Learned estimates of DFT results for possibly hypothetical materials

ML-r²SCAN+rVV10 with HSE06 band edges run on ordered Mg0.25Hg0.25Cd0.5S in I-42m, tetragonal, Eu(Hg) defect (remark: further charges may be stable) finished: (+/0) donor level above the valence band = 0.79 eV